Approximate values from a learned model for materials that may not exist:

ML-DFT-r2SCAN run on MgY4 (I4/mmm, No. 139) finished: formation energy = 0.0 eV atom⁻¹
ML-DFT-r2SCAN run on BaGe4As2P4 (I-42m) finished: formation energy = -0.3 eV atom⁻¹